Crystal; Space group; Case; Method; Result
PSN; I212121; at 300 K; ML-r²SCAN; phonon thermal conductivity of the isotopically pure crystal 35 W/mK
Ca4MgSe5; C2; temp. 300 K; ML-r2SCAN+rVV10; phonon thermal conductivity of the isotopically pure crystal 5 W/mK
KAlSi; P63/mmc; temp. 300 K; ML-r²SCAN; phonon thermal conductivity of the isotopically pure crystal 7 W/mK
lutetium digermanate; Fd-3m; temperature: 300; ML-r2SCAN+rVV10; direction-averaged phonon thermal conductivity of the isotopically pure crystal at 300 K from the Boltzmann transport equation with r2SCAN 5 W/mK